- Hf₃Zr₆Mn₄Hg₈Se₃ in P6₃mc: ML-r²SCAN ε_2^inter(1 eV) 31.6
- La4N3 in I4/mmm: ML-r²SCAN ε_2^inter(1 eV) 10.0
- V₂Ti₃Pt₄ in C2/m: ML-r²SCAN ε_2^inter(1 eV) 43.2
- Rh₇Pt₂ in C2/m: ML-r²SCAN ε_2^inter(1 eV) 57
- Y4Ni2Ga5 in R32: ML-r²SCAN ε_2^inter(1 eV) 35.8
- ZrPdGa₅ in P4/mmm: ML-r²SCAN ε_2^inter(1 eV) 32.6
- InAgTe2Se6 in C2/m: ML-r2SCAN+rVV10 ε_2^inter(1 eV) 11.4
- Pd₃Sr₂Pt₂ in C2/m: ML-r²SCAN ε_2^inter(1 eV) 31.4
- TaZnB in Cmcm: ML-r²SCAN ε_2^inter(1 eV) 25.7
- Sr₃Mg₂Ge₃ in Cmcm: ML-r²SCAN ε_2^inter(1 eV) 7.7
- La₂Y₂Al₂CuPt in Amm2: ML-r²SCAN ε_2^inter(1 eV) 35.1
- Sr₆Ir₂Ag in P-31m: ML-r²SCAN ε_2^inter(1 eV) 20.8